Ir(001) on SrMoO4(112) (scheelite structure) by ML-r2SCAN+rVV10 (remark: this method failed a lab check) → reversible work per unit area to separate the interface into two free surfaces 1.02 J/m²
TaSi2(11−21) (C40 type)/Re(0001) interface by ML-r2SCAN+rVV10 (remark: this method failed a lab check) → reversible work per unit area to separate the interface into two free surfaces 4.75 J/m²
Pb(001) on SrF2(111) (fluorite structure) by ML-r2SCAN+rVV10 (remark: this method failed a lab check) → reversible work per unit area to separate the interface into two free surfaces 0.26 J/m²
B-terminated TiB2(0001) (aluminium diboride type)/W(110) interface by ML-r2SCAN+rVV10 (remark: this method failed a lab check) → reversible work per unit area to separate the interface into two free surfaces 6.20 J/m²
PtSi(011) (MnP type)/Sn(100) interface by ML-r2SCAN+rVV10 (remark: this method failed a lab check) → reversible work per unit area to separate the interface into two free surfaces 1.50 J/m²
C(0001) (graphite structure)/TiAl(101) interface by ML-r2SCAN+rVV10 (remark: this method failed a lab check) → reversible work per unit area to separate the interface into two free surfaces 0.48 J/m²
BaO(001) (rock salt type)/Ag(111) interface by ML-r2SCAN+rVV10 (remark: this method failed a lab check) → reversible work per unit area to separate the interface into two free surfaces 0.65 J/m²
In(101) on GeO2(100) (rutile structure) by ML-r2SCAN+rVV10 (remark: this method failed a lab check) → reversible work per unit area to separate the interface into two free surfaces 0.50 J/m²
Ta3N5(110) (pseudobrookite type)/Bi(0001) interface by ML-r2SCAN+rVV10 (remark: this method failed a lab check) → reversible work per unit area to separate the interface into two free surfaces 0.49 J/m²
BaO-terminated BaSnO3(001) (cubic perovskite type)/Zn(0001) interface by ML-r2SCAN+rVV10 (remark: this method failed a lab check) → reversible work per unit area to separate the interface into two free surfaces 0.69 J/m²
Nb(110) on Zr-ended ZrB2(0001) (aluminium diboride structure) by ML-r2SCAN+rVV10 (remark: this method failed a lab check) → reversible work per unit area to separate the interface into two free surfaces 4.26 J/m²
LiCl(001) (rock salt type)/CuZn(110) interface by ML-r2SCAN+rVV10 (remark: this method failed a lab check) → reversible work per unit area to separate the interface into two free surfaces 0.28 J/m²
CeO2(111) (fluorite type)/Ru(0001) interface by ML-r2SCAN+rVV10 (remark: this method failed a lab check) → reversible work per unit area to separate the interface into two free surfaces 2.01 J/m²
SiO2(111) (α-cristobalite structure)/AgMg(110) interface by ML-r2SCAN+rVV10 (remark: this method failed a lab check) → reversible work per unit area to separate the interface into two free surfaces 0.98 J/m²
CuAu(101) on B-ended ReB2(0001) (rhenium diboride structure) by ML-r2SCAN+rVV10 (remark: this method failed a lab check) → reversible work per unit area to separate the interface into two free surfaces 2.07 J/m²
Co-terminated CoSi(111) (FeSi type)/Ni(111) interface by ML-r2SCAN+rVV10 (remark: this method failed a lab check) → reversible work per unit area to separate the interface into two free surfaces 3.94 J/m²